Every entry in this file is a machine-learned estimate of what the listed functional would return, not a calculated or measured result. Some random noise has been added.

System: one Se atom in place of a host Si atom at the interface of Er (hcp) on Si (001) (remark: an idealized interface); functional: estimated DFT-r2SCAN; interface segregation energy: -4.38 eV.
As for the vanadium interstitial at an interface site in the Bi/Ge (001) stack (remark: an idealized interface), the dopant segregation energy (positive if the dopant prefers the semiconductor interior to every interface site) with estimated DFT-r2SCAN comes out at -1.08 eV.
Property: dopant segregation energy (best interface site relative to the semiconductor interior, negative if the interface is preferred); system: Cr at an interstitial site placed at the Zr₅Ge₃ (Mn5Si3 type)-on-Si (111) interface (remark: an idealized interface); estimated DFT-r2SCAN value: -2.4 eV.
For reference, the estimated DFT-r2SCAN interfacial segregation energy for the Sb-on-Ge substitution at the interface of Ge (001) with an overlayer of Gd₃Si₅ (remark: an idealized interface) is -1.8 eV.
With estimated DFT-r2SCAN, the best-site segregation energy (interface minus semiconductor interior) for one Ru atom in an interstitial position at the boundary between Si (111) and a film of Sr (remark: an idealized interface) is -2.3 eV.
Our estimated DFT-r2SCAN estimate of the best-site segregation energy for the Mg-on-Si substitution at the Si (110) face beneath a layer of GdSi₂ (remark: an idealized interface) is -3.3 eV.
Estimated DFT-r2SCAN puts the segregation energy per atom (most stable interface position minus a position inside the semiconductor) for the B_i defect at the junction of Gd₅Si₃ (relaxed from COD 1533596) and Si (111) (remark: an idealized interface) at about -4.5 eV.
Using estimated DFT-r2SCAN, we find that the segregation energy per atom (most stable interface position minus a position inside the semiconductor) for an interstitial Au atom where NbPt₂ meets Si (111) (remark: an idealized interface) is -2.27 eV.
Result for a single Au interstitial at the buried interface of PdTe-covered Si (111) (remark: an idealized interface), estimated DFT-r2SCAN level, dopant segregation energy: about -2.11 eV.
